Learned estimates of DFT results for known or invented materials

ML-r2SCAN with hybrid band edges gives GaScO3 in contact with GaN (remark: a learned potential made the glass; this method failed a lab check) a conduction band offset (GaScO3 relative to GaN) of 1.18 eV.
ML-r²SCAN gives ZnS (110) covered by Ni2In3 a specific interfacial energy of 0.91 J m-2.
ML-r²SCAN gives Si2B4SeSO8 [Cmc21] (remark: without LO-TO splitting) a highest optical phonon frequency at Γ of 1329 cm-1.
ML-r²SCAN predicts that amorphous Cu61Ge39 oxide (remark: a learned potential made the glass) has an ε(0) of 10.2.